# Surrogate-model predictions

compound & space group & theory & static permittivity \\
\hline
RuCeRa2O6 & Fm-3m, #225 & ML-PBEsol+U & 31.4 \\
Zn3Mg6Sb4As2 & P-3m1, #164 & ML-r2SCAN and r2SCAN+rVV10 & 31.0 \\